Q: What does ML-r2SCAN+rVV10 give for amorphous Si58La26Ni16 oxide (remark: a learned potential made the glass)?
A: The formation energy E_f is -3.1 eV atom⁻¹.

Task: estimate the ML-r2SCAN+rVV10 result for the ReTe2 homobilayer (remark: this method failed a lab check).
Answer: work of adhesion (Wad) 0.34 J/m2

Task: estimate the ML-r²SCAN result for Ce2CoCu3Ni2 (space group Pmmm).
Answer: estimated Eg 0.0 eV

Task: estimate the ML-r²SCAN result for Er2Pt12P7 (space group Pm).
Answer: ΔHf -0.8 eV atom⁻¹

Q: What does ML-r²SCAN give for the (011) surface of BaPdO3 (space group Pnma)?
A: The ionization potential is 4.0 eV.

Q: What does ML-r2SCAN+rVV10 give for HfSn2WSe4O17 (space group Pa-3)?
A: The shear elastic modulus is 36 GPa.

Q: What does ML-r2SCAN+rVV10 with HSE06 band edges give for Br_{S} in LaMgAlS4 (space group Imma) (remark: further charges may be stable)?
A: The (+/0) charge transition level above the VBM is 1.8 eV.

Task: estimate the ML-DD-RSH-CAM result for a vanadium-on-Be antisite in Be2VN3 (space group Cmc21) (remark: further charges may be stable).
Answer: (+/0) charge transition level above the VBM 2.4 eV

Task: estimate the ML-r2SCAN+rVV10 result for the (314) surface of Sr3Gd2O6 (space group I4/mmm).
Answer: ionization potential 4.0 eV

Task: estimate the ML-r2SCAN with HSE06 band edges result for interstitial B in BaB4O7 (space group Pmn21) (in the growth that favours it most) (remark: further charges may be stable).
Answer: formation energy with the Fermi level at midgap 5.3 eV

Q: What does ML-r2SCAN+U give for a neutral Nb vacancy in Cu3NiO(NbO4)2 (space group P21/c) (Nb-rich)?
A: The formation energy is 13.0 eV.

Q: What does ML-HSE give for amorphous La–Al–Ti–Ge–O (19.7 at.% La, 11.6 at.% Al, 3.9 at.% Ti, 3.5 at.% Ge and 61.5 at.% O) (remark: a learned potential made the glass)?
A: The estimated band gap including tail states is 5.0 eV.

Q: What does ML-r2SCAN with HSE06 band edges give for Mn_{Mg} in olivine-type Mg2GeSe4 (at the chemical potential limit most favorable to the defect) (remark: further charges may be stable)?
A: The formation energy with the Fermi level at midgap is -0.1 eV.

Q: What does ML-r²SCAN give for amorphous FeBP (atomic ratio Fe:B:P = 88:6:6) (remark: a learned potential made the glass)?
A: The mass density ρm is 7.4 g cm⁻³.

Q: What does ML-r²SCAN give for amorphous Zr20Cu34Mo28N18 (remark: a learned potential made the glass)?
A: The mass density ρm is 8.1 g cm⁻³.

Q: What does ML-r2SCAN+rVV10 give for BeSb2Se4 (space group R-3m) (remark: without LO-TO splitting)?
A: The highest optical phonon frequency at Γ is 488 cm⁻¹.